# ML estimates for materials that may not exist (not calculations)

triclinic Li<sub>2</sub>TiSe<sub>3</sub> (P-1) | ML-HSE06, on the structure from r²SCAN | electronic contribution to the relative permittivity at the HSE06 level: 9.5
Sn<sub>0.78</sub>Zn<sub>0.16</sub>In<sub>0.06</sub>O<sub>1.81</sub> glass | ML-r2SCAN meta-GGA (remark: a learned potential made the glass) | ε(0): 14.8